Estimates for ideal, clean interfaces

| compound | method | remark | work of separation W_sep [J/m^2] |
|---|---|---|---|
| hexagonal Tc(10-10)/NaCl-type LiI(110) interface | ML-r2SCAN+rVV10 | this method failed a lab check: work of separation | 0.8 |
| P6/mmm MgB2(10-11) on P-4m2 Si3Ge(112) [diamond structure (110)] | ML-r2SCAN+rVV10 | this method failed a lab check: work of separation | 2.2 |
| Cmcm ScGe(001) on Immm RbO(011) | ML-r2SCAN+rVV10 | this method failed a lab check: work of separation | 0.4 |
| cubic HfB12(100)/cubic HfN(100) interface | ML-r2SCAN+rVV10 | - | 3 |
| P6222 TaGe2(10-11) on P6/mmm LaGa2(0001) | ML-r2SCAN+rVV10 | - | 2.8 |
| tetragonal Ta5Si3(101)/TiAl3-type NbGa3(112) interface | ML-r2SCAN+rVV10 | - | 3.5 |
| monoclinic TaSe3(001)/antifluorite Ir2P(110) interface | ML-r2SCAN+rVV10 | - | 1.5 |
| orthorhombic Ru2Si(010)/antifluorite Na2Te(110) interface | ML-r2SCAN+rVV10 | this method failed a lab check: work of separation | 1.2 |
| orthorhombic RuSb2(010)/rhombohedral Th3N4(0001) interface | ML-r2SCAN+rVV10 | - | 1.1 |
| Pnma Pd3B(110) on P4/mmm PdHg(101) | ML-r2SCAN+rVV10 | - | 2.7 |
| CsCl-type PrMg(110)/tetragonal Nb3B2(100) interface | ML-r2SCAN+rVV10 | - | 2.8 |
| cubic BaNbO3(110)/tetragonal AlInAs2(112) [zincblende (110)] interface | ML-r2SCAN+rVV10 | this method failed a lab check: work of separation | 1.4 |
| orthorhombic Nb3B4(001)/t-HfO2(001) interface | ML-r2SCAN+rVV10 | this method failed a lab check: work of separation | 2.4 |
| polar orthorhombic ZrO2(100)/cubic SrCl2(110) interface | ML-r2SCAN+rVV10 | - | 0.7 |
| tetragonal Zr3Te(110)/cubic Ba2MgWO6(110) interface | ML-r2SCAN+rVV10 | this method failed a lab check: work of separation | 2.3 |
| CuPd(110) on NbO(110) (niobium monoxide structure) | ML-r2SCAN+rVV10 | this method has passed no lab check, and failed one on pairs that react | 3.1 |